# A fitted model's guesses for known or invented materials (not first-principles results)

ML-r²SCAN run on CaZrF6 (calcium zirconium hexafluoride) in P21/c, no. 14, 300 K finished: isotope-pure lattice thermal conductivity (LTC) = 1.23 W m⁻¹ K⁻¹
ML-r²SCAN+rVV10 run on CdGaSbTe in Pmn21, temperature: 300 finished: Tr(κL)/3 of the isotopically pure material at 300 K (BTE, r2SCAN functional) = 5.6 W m⁻¹ K⁻¹
ML-r²SCAN run on CaNaAs in Pnma, no. 62, 300 K finished: isotope-pure lattice thermal conductivity (LTC) = 2.89 W m⁻¹ K⁻¹
ML-r²SCAN run on Li16Al3BRh12O32 in P21212, at 300 K finished: isotope-pure lattice thermal conductivity (LTC) = 7.7 W m⁻¹ K⁻¹